Surrogate-model predictions

compound & space group & case & functional & migration barrier [eV] \\
\hline
Co & P6_3/mmc, #194 & vacancy-mediated chromium diffusion on the cobalt sublattice, hcp & ML-r2SCAN & 0.77 \\